# Learned estimates of DFT results for possibly hypothetical materials

Calculations on Ca3TeS2 (100) [Cmc21] with ML-DFT (r2SCAN) yield an ionisation energy of 5.20 eV.

With ML-DFT (r2SCAN), we obtain for Ba4Be4Ge19 (0001) [R3c] an ionisation energy of 3.92 eV.

Calculations on the (0001) surface of KB4CN3 [P-6m2] with ML-DFT (r2SCAN) yield an ionisation energy of 1.21 eV.

With ML-DFT (r2SCAN), we obtain for the (011) surface of BiAsS4 [P21/c] an ionisation energy of 6.47 eV.

With ML-DFT (r2SCAN), we obtain for Bi2O3 (11-20) [R3m] an ionisation energy of 5.17 eV.

With ML-DFT (r2SCAN), we obtain for the (110) surface of HgZn15Si8O32 [P1] an ionisation energy of 7.03 eV.

Calculations on the (110) surface of In(SeH)Se [Pna21] with ML-r²SCAN+rVV10 yield an ionisation energy of 5.93 eV.

With ML-DFT (r2SCAN), we obtain for a (010) slab of TiO(CO3) [P-1] an ionisation energy of 8.17 eV.

Calculations on TlInSe2 (10-10) [P63/mmc] with ML-r²SCAN+rVV10 yield an ionisation energy of 4.99 eV.

With ML-DFT (r2SCAN), we obtain for Cd4SbI5 (011) [Immm] an ionisation energy of 5.53 eV.

With ML-DFT (r2SCAN), we obtain for the (0001) surface of BiPaO4 [R-3m] an ionisation energy of 5.74 eV.

With ML-r²SCAN+U, we obtain for SrTi2O5 (131) [Cmmm] an ionisation energy of 6.28 eV.

With ML-r²SCAN+rVV10, we obtain for the (110) surface of Li2HgO2 [I4/mmm] an ionisation energy of 5.56 eV.

Calculations on LiBiBr4 (100) [C2/m] with ML-r²SCAN+rVV10 yield an ionisation energy of 7.26 eV.

Calculations on the (01-11) surface of La6Ce3N10 [P3121] with ML-DFT (r2SCAN) yield an ionisation energy of 2.93 eV.

Calculations on a (101) slab of VO(WO4) [Pnma] with ML-r²SCAN+rVV10 yield an ionisation energy of 6.26 eV.